Surrogate-model predictions

formula, method, remark, result
tetragonal Nb₅Se₄(100)/cubic PbSe(110) stack, estimated r2SCAN+rVV10, this method failed a lab check: work of separation, ideal work of separation (W_sep) 0.36 J/m²
Pm-3m BaSnO3(100) on P-3m1 CaMg2N2(0001), estimated r2SCAN+rVV10, -, ideal work of separation (W_sep) 2.27 J/m²
Tl(0001)/Ta-terminated TaN(101̄1) (tungsten carbide type) interface, estimated r2SCAN+rVV10, "this method has passed no lab check, and failed one on pairs that react", separation work 2.11 J/m²
I4/mcm TiSb2(112) on P6/mmm NbAu2(10-10), estimated r2SCAN+rVV10, -, ideal work of separation (W_sep) 3.42 J/m²